Predictions of a model fitted to DFT for real and hypothetical materials (not first-principles results):

[ML-r²SCAN+D3] a-As₄Sb₄₀Te₂₆S₃₀ (remark: a learned potential made the glass): predicted band gap E_g excluding band-tail states = 1.29 eV
[ML-r²SCAN+rVV10 with HSE06 band edges] Cu₃TaS₄(110) on top of cubic CdSe(110): VBM of the film relative to the substrate = 0.34 eV
[ML-r2SCAN] Sr₅La₁₀Zn₆In₃ [P6₃/m]: ΔH_f = -0.29 eV atom⁻¹
[ML-r²SCAN+rVV10] PbClF(001) on top of ZrIr₃(100) (remark: this method failed a lab check): work of interfacial separation = 1.59 J/m^2